{"formula": "K₃Rb₂NaCl₆", "sg": "C2/m", "xc": "ML-r2SCAN+rVV10", "electron effective mass [m_0]": 0.4}
{"formula": "Ca₂CoRuO₆", "sg": "P2₁/c", "xc": "ML-r2SCAN+U", "electron effective mass [m_0]": 1.9}
{"formula": "Bi₄O₄Se₃", "sg": "Amm2", "xc": "ML-r²SCAN", "electron effective mass [m_0]": 0.3}
{"formula": "TlBiO₂", "sg": "C2/c", "xc": "ML-r²SCAN", "electron effective mass [m_0]": 0.4}
{"formula": "SrIn₂S₄", "sg": "Cccm", "xc": "ML-r2SCAN+rVV10", "electron effective mass [m_0]": 0.3}
{"formula": "Cs₂SiSe₂S", "sg": "C2/m", "xc": "ML-r2SCAN+rVV10", "electron effective mass [m_0]": 1.3}
{"formula": "Ta₂V₂Pb₃WO₁₆", "sg": "P2₁", "xc": "ML-r2SCAN+rVV10", "electron effective mass [m_0]": 4}
{"formula": "Ac₆La₄H₅S₅N₅", "sg": "Cmcm", "xc": "ML-r²SCAN", "electron effective mass [m_0]": 0.9}
{"formula": "Y₄Zr₃N₈", "sg": "P4₁32", "xc": "ML-r²SCAN", "electron effective mass [m_0]": 0.4}
{"formula": "Si₁₂H₈Br₂O₄S₂", "sg": "C2/c", "xc": "ML-r2SCAN+rVV10", "electron effective mass [m_0]": 1.3}
{"formula": "W₂BrClO₄F₂", "sg": "Cc", "xc": "ML-r²SCAN", "electron effective mass [m_0]": 1.2}
{"formula": "KAgZnF₄", "sg": "Imma", "xc": "ML-r²SCAN", "electron effective mass [m_0]": 0.5}
{"formula": "Na₃Sr₂TaO₆", "sg": "C2/m", "xc": "ML-r²SCAN", "electron effective mass [m_0]": 0.7}
{"formula": "Ga(SeO4)Cl", "sg": "Cc", "xc": "ML-r2SCAN+rVV10", "electron effective mass [m_0]": 0.6}
{"formula": "Cs3BiO3", "sg": "Pmma", "xc": "ML-r2SCAN+rVV10", "electron effective mass [m_0]": 2.0}
{"formula": "BaIn₂GaF₈", "sg": "P3", "xc": "ML-r2SCAN+U", "electron effective mass [m_0]": 1.1}
{"formula": "GaAlSe₂", "sg": "Ama2", "xc": "ML-r2SCAN+rVV10", "electron effective mass [m_0]": 0.4}
{"formula": "MnS₂O₆", "sg": "Pmna", "xc": "ML-r²SCAN", "electron effective mass [m_0]": 2.7}
{"formula": "Rb2Ca3PbS5", "sg": "P-1", "xc": "ML-r2SCAN+rVV10", "electron effective mass [m_0]": 0.7}
{"formula": "K₂NbSi₆O₁₅", "sg": "P1̄", "xc": "ML-r²SCAN", "electron effective mass [m_0]": 24}
{"formula": "RbAgSnSe₂", "sg": "C2/m", "xc": "ML-r2SCAN+rVV10", "electron effective mass [m_0]": 0.4}
{"formula": "Ca₃₀NiGaO₃₂", "sg": "P4/mmm", "xc": "ML-r2SCAN+U", "electron effective mass [m_0]": 5}
{"formula": "K₂Mg₂O₃", "sg": "P2₁/c", "xc": "ML-r²SCAN", "electron effective mass [m_0]": 0.4}
{"formula": "Ba2GeP2N6", "sg": "C2221", "xc": "ML-r2SCAN+rVV10", "electron effective mass [m_0]": 0.7}
{"formula": "Ga₁₂Al₃BP₁₆", "sg": "I4̄3m", "xc": "ML-r²SCAN", "electron effective mass [m_0]": 0.5}
{"formula": "VSCl3", "sg": "P21/c", "xc": "ML-r2SCAN+U", "electron effective mass [m_0]": 21}
{"formula": "Ba₂Sr₂O(O₂)₃", "sg": "P4/m", "xc": "ML-r2SCAN+rVV10", "electron effective mass [m_0]": 0.8}
{"formula": "Ag₂PtO₃", "sg": "Cm", "xc": "ML-r²SCAN", "electron effective mass [m_0]": 0.8}
{"formula": "Ba5Ta2O10", "sg": "Cmcm", "xc": "ML-r²SCAN", "electron effective mass [m_0]": 1.0}
{"formula": "Cs3CaAg2(SCN)7", "sg": "I-42m", "xc": "ML-r²SCAN", "electron effective mass [m_0]": 1.8}
{"formula": "AgAs₄O₆H", "sg": "P3", "xc": "ML-r2SCAN+rVV10", "electron effective mass [m_0]": 1.3}
{"formula": "RbInTeSe", "sg": "Fmmm", "xc": "ML-r2SCAN+rVV10", "electron effective mass [m_0]": 0.4}